# Estimates from a network trained on simulations for known or invented materials

Compound	Symmetry	Functional	Effective mass of a hole (m*_h) [m_0]
C5H4N2S7U	P2_1/c	ML-r2SCAN+rVV10	8
CaBr2	R-3m	ML-r2SCAN+rVV10	1.4
Zn2OTe	Pna2_1	ML-r2SCAN+rVV10	0.7
Cs4H2ClF	Imma	ML-r2SCAN+rVV10	5